Task: estimate the ML-r²SCAN, quasi-harmonic to first order result for Ti8GeSi7 (P-1).
Answer: αV/3 at 300 K (r2SCAN) 8.3 ppm/°C